Estimates, from a fitted model

Columns: ML-estimated isotropic shear modulus [gigapascals]; ML-estimated atomic volume Ω [Å³ per atom]; ML-estimated characteristic Debye temperature [K]
Cu2 O4 Si1: 54, 10.56, 479
TiC0.54N0.46: 202, 9.96, 935
O3 S1 Zn1: 26.2, 12.98, 363
cesium zinc trifluoride: 23.0, 17.15, 272
Fe1 Mo1 Y1: 41.3, 18.20, 289
Ge1 Si2 Zr3: 92, 17.82, 483
Be0.99Cu0.01O2H2: 32.5, 7.45, 614
nitrate radical: 6.2, 13.83, 216
bromine monofluoride: 6.0, 21.9, 144
Hg1 Nb1 P2 Pd2: 52, 16.08, 261
Ce2 Se11 Sm2 Zr2: 32.2, 24.3, 239
C10 La2 Ru9: 111, 12.14, 478
Ca3.44Tb0.56Bi3: 23.8, 31.7, 187
VTaMo: 68, 15.86, 326
Pd3 Sr7: 10.4, 35.4, 165
Ta1.84Nb0.16Si0.985: 126, 16.03, 381
Ti2.85Ni0.15Al1.1C1.8: 122, 12.85, 727
As7 Tc3: 101, 16.76, 434
Ti9CdHg3: 52, 18.02, 305
monoclinic Na3Al0.7Fe0.3F6 (space group P21/c): 27.2, 12.19, 452
Nb0.2V0.8C0.964: 209, 9.66, 901
TbNi4Ge: 61, 13.96, 353
Cu1 H6 Sr2: 33.7, 11.56, 405
monoclinic Mo2 N3 Sm2 (space group C2/m): 87, 14.32, 407
TaNbBi2O8 (space group P42/mnm): 56, 13.63, 330
Au2 Ta1: 68, 16.82, 240
O5Si3: 31.6, 14.38, 488
Sm2BaAl2O7: 99, 12.22, 528
ErNbAs: 58, 20.2, 278
monoclinic H4 O6 S1 Sr1 (space group C2/c): 15.1, 10.73, 343
Fe1.5Mn1.5Sn0.91Sb0.09 (space group P63/mmc): 47.3, 14.57, 307
FeNi2: 80, 11.31, 451